* grossite CaAl4O7(110)/rhombohedral Bi2Se3(0001) heterojunction: ML-r2SCAN+rVV10 with HSE06 band edges barrier height for holes going from CaAl4O7 to Bi2Se3 -1.30 eV
* 4H-SiC with an amorphous Mg0.6Sc0.4O1.2 overlayer: ML-r2SCAN with hybrid band edges (remark: a learned potential made the glass; this method failed a lab check) electron barrier height 0.36 eV
* Ga3InSb4 (space group P-43m, cubic), point defect Ir_Ga: ML-DD-RSH-CAM (remark: further charges may be stable) charge-state transition level (+/0) referenced to the VBM 0.17 eV
* CaMg(AsO4)F (space group C2/c, monoclinic), point defect Fe_Mg: ML-r2SCAN with HSE06 band edges (remark: further charges may be stable) charge-state transition level (0/-) referenced to the VBM 6.04 eV
* Mn4SiP8 (space group Fmmm, orthorhombic): ML-hybrid DFT (HSE06) predicted bandgap 0.00 eV
* BSe (space group R-3m, rhombohedral), (0001) face: ML-r2SCAN+rVV10 ionization potential (IP) 5.38 eV
* a-Si0.7Ta0.23Al0.07O0.832N0.832: ML-r2SCAN+rVV10 (remark: a learned potential made the glass) Young modulus 147 GPa
* La2BiTaO7 (space group Cmcm): ML-r2SCAN+rVV10 electron effective mass m* 1.02 m0
* amorphous 85.7HfO2·14.3Ga2O3: ML-r2SCAN+rVV10 (remark: a learned potential made the glass) formation energy -3.35 eV atom⁻¹
* AlAs1−xPx (x = 0.125)/InxAl1−xAs (x = 0.25) heterojunction on a (110) Hg0.25Mg0.75S substrate: ML-HSE06 + SOC (remark: this method failed a lab check) barrier height for electrons going from AlAs0.875P0.125 to In0.25Al0.75As 0.10 eV
* Be4TiN4 (space group P-1, triclinic), point defect Al_Be: ML-hybrid DFT (HSE06) (remark: further charges may be stable) charge-state transition level (+/0) referenced to the VBM 2.89 eV
* Ca5MgTe6 (space group C2/m, monoclinic), vanadium atom occupying a Ca lattice site: ML-r2SCAN+rVV10 with HSE06 band edges (remark: further charges may be stable) charge-state transition level (0/-) referenced to the VBM 2.01 eV
* CaMnGeO4 (space group Pnma), (101) surface: ML-r2SCAN+U ionization potential (IP) 4.10 eV
* R-3m Sb(0001) on I4/mmm OsAl2(001): ML-r2SCAN+rVV10 (remark: this method failed a lab check) ideal work of separation 1.33 J/m²
* a-As59Sb15Se26: an ML model of a learned potential mass density (ρ) 4.82 g/cm^3
* C18H14O (space group P21, monoclinic), (001) face, from the bulk band edges: ML-DFT (r2SCAN) ionization potential (IP) 5.11 eV